Properties predicted by machine learning for real and hypothetical materials (not calculations).

At the ML-r2SCAN level, rhombohedral Rb₂FY₃O₁₂ in R3̄m, #166 shows a valence-band hole effective mass of 5 m_e.
According to ML-HSE06, a-(La₂O₃)₀.₂₉₂(Sc₂O₃)₀.₂₄₆(SiO₂)₀.₃₃₈(TiO₂)₀.₁₂₃ (remark: a learned potential made the glass) has an estimated band gap (tail states included) of 5.0 eV.
At the ML-HSE06 level, NiC2O4 in P21/c shows a high-frequency dielectric constant of 3.1.
At the ML-r2SCAN level, the interface between Bi₃Cu and amorphous Al₂O₃ (remark: a learned potential made the glass) shows an ideal work of separation with unrelaxed surfaces of 0.2 J/m².